Surrogate-model predictions

monoclinic ZrO2, W_Zr-C_O associate
functional: estimated HSE06
pair binding energy for (C_O–W_Zr)⁻ formed from C_O²⁻ + W_Zr⁺ (positive = bound): 1.72 eV

GaAs, Na_i-In_Ga associate
functional: estimated HSE06
pair binding energy for (In_Ga–Na_i)⁺ formed from In_Ga⁰ + Na_i⁺ (positive = bound): 0.04 eV

wurtzite GaN (P63mc), Ge on Ga's site next to interstitial O
functional: ML-predicted HSE06
pair binding energy for (Ge_Ga–O_i)⁺ formed from Ge_Ga⁺ + O_i⁰ (positive = bound): 0.06 eV

monoclinic HfO2 (P21/c), F on O's site next to interstitial Cu
functional: ML-HSE06
pair binding energy for (F_O–Cu_i)⁰ formed from F_O⁺ + Cu_i⁻ (positive = bound): 0.63 eV